Rough figures, taken from calculations and perturbed at random.

Checked the approximate hybrid DFT (HSE06) binding energy (positive if they attract) (between neutral defects) for the Ti–F complex (Ti_Si–F_i) in 4H-SiC and got about 0.31 eV.
If you need the binding energy (positive if they attract) (between neutral defects) for the Fe–vacancy complex (Fe_Ti–Vac_O) in antiferrodistortive TiSrO3 (remark: sensitive to the host's soft mode; the perfect host can distort, which the reference lacks), approximate hybrid DFT (HSE06) gives about 3.8 eV.
The table lists the approximate hybrid DFT (HSE06) binding energy (positive if they attract) (between neutral defects) for the B–B complex (B_C–B_Si) in 3C-SiC as 1.9 eV.
Approximate hybrid DFT (HSE06) predicts the binding energy (positive if they attract) (between neutral defects) for the Se–Se complex (Se_P–Se_P) in ZB InP to be -0.37 eV.
